Surrogate-model predictions

C2/m TaAs2(20-1) on Pm-3m NdHg(100)
functional: ML-r2SCAN+rVV10
work of separation: 2.74 J/m²

TbZn(110)/ScS(100) interface
functional: ML-r2SCAN+rVV10
work of separation: 1.44 J/m²

HfIr3(111)/Cu3Sn(100) interface
functional: ML-r2SCAN+rVV10
work of separation: 3.98 J/m²

Lu(0001)/CuSe2(001) interface
functional: ML-r2SCAN+rVV10
work of separation: 4.2 J/m²

Mg(0001)/YScO3(110) interface
functional: ML-r2SCAN+rVV10
remark: this method failed a lab check: work of separation
work of separation: 0.99 J/m²

VS4(010)/Ag2SO4(111) interface
functional: ML-r2SCAN+rVV10
work of separation: 0.56 J/m²

P3121 IrGe4(10-11) on P-3m1 Sc2C(0001)
functional: ML-r2SCAN+rVV10
work of separation: 2.91 J/m²

Ti-ended Ti3AlC2(0001) with a RuAl(110) overlayer
functional: ML-r2SCAN+rVV10
remark: this method has passed no lab check, and failed one on pairs that react
work of separation: 4.9 J/m²

Pd7Se2(100)/LaZn(111) interface
functional: ML-r2SCAN+rVV10
work of separation: 3.8 J/m²

Nb3Pt(110)/Lu2WO6(101) interface
functional: ML-r2SCAN+rVV10
remark: this method failed a lab check: work of separation
work of separation: 2.78 J/m²

TbZn(100)/In(101) interface
functional: ML-r2SCAN+rVV10
work of separation: 2.1 J/m²

Hf(0001)/TaC(100) interface
functional: ML-r2SCAN+rVV10
work of separation: 3.63 J/m²